Estimated by a model fitted to DFT

Within ML-estimated r2SCAN+rVV10, a film of Bi₂O₂Se(112) on CdP₂(100) is found to have a work of separation of 0.81 J/m². Al(111) on Mo-ended MoB₂(0001) was studied in ML-estimated r2SCAN+rVV10 (remark: this method has passed no lab check, and failed one on pairs that react), where its work of separation equals 4.06 J/m². a film of AlN(112̄0) on KO(111) was studied in ML-estimated r2SCAN+rVV10, where its work of separation equals 0.38 J/m². a film of ZrTe₂(0001) on TiSi₂(001) (Fddd) was studied in ML-estimated r2SCAN+rVV10, where its work of separation equals 0.78 J/m².